Surrogate-model predictions

baddeleyite-type hafnium oxide, Sn replacing Hf next to a N interstitial (Sn$_{Hf}$–N$_{i}$); ML-predicted HSE06 hybrid DFT; binding energy (positive if they attract) (Sn_Hf(0) + N_i(+2) → Sn_Hf–N_i(+2)) 0.3 eV
3C-silicon carbide [F-43m], vacancy-assisted diffusion of substitutional Zn on Si sites, charge state 0; estimated r2SCAN meta-GGA; migration barrier 5.03 eV
α-quartz SiO2 [P3221], As on O's site next to S on O's site; ML-HSE06 hybrid DFT; binding energy (positive if they attract) (As_O(-1) + S_O(0) → As_O–S_O(-1)) 0.51 eV
gallium nitride (GaN), Pd hopping between interstitial positions, charge state +3; surrogate r2SCAN meta-GGA; migration barrier 1.21 eV
ZrO2 [P21/c], Sb migration by the interstitial mechanism, monoclinic, charge +3; estimated r2SCAN meta-GGA; migration barrier 2.39 eV
zinc-blende GaAs [F-43m], C on As's site next to Ga on As's site; ML-predicted HSE06 hybrid DFT; binding energy (positive if they attract) (between neutral defects) 0.67 eV
θ-alumina [C2/m], Ge replacing Al next to Lu replacing Al (Ge$_{Al}$–Lu$_{Al}$); ML-HSE06 hybrid DFT; binding energy (positive if they attract) (Ge_Al(-1) + Lu_Al(0) → Ge_Al–Lu_Al(-1)) 0.31 eV
diamond cubic Si [Fd-3m], Ag on Si's site next to interstitial F; ML-HSE06 hybrid DFT (remark: shallow levels aren't counted); transition level above valence band (0/-1) 0.84 eV
indium phosphide (InP), Ga replacing P next to a K interstitial (Ga$_{P}$–K$_{i}$); ML-estimated HSE06 hybrid DFT (remark: shallow levels aren't counted); transition level below conduction band (+2/+1) 1.14 eV
bixbyite In2O3 [Ia-3], N on O's site next to interstitial C; surrogate HSE06 hybrid DFT; binding energy (positive if they attract) (between neutral defects) 2.64 eV
rutile titanium dioxide, Sc replacing Ti next to a vanadium interstitial; ML-predicted HSE06 hybrid DFT; binding energy (positive if they attract) (Sc_Ti(-1) + vanadium_i(+2) → Sc_Ti–vanadium_i(+1)) 0.29 eV
quartz-type germanium dioxide, Al replacing Ge next to In replacing Ge (Al$_{Ge}$–In$_{Ge}$); surrogate HSE06 hybrid DFT; binding energy (positive if they attract) (Al_Ge(0) + In_Ge(+1) → Al_Ge–In_Ge(+1)) 1.05 eV
Si2N2O [Cmc21], B on Si's site next to O on N's site; ML-estimated HSE06 hybrid DFT (remark: shallow levels aren't counted); transition level above valence band (0/-2) 6 eV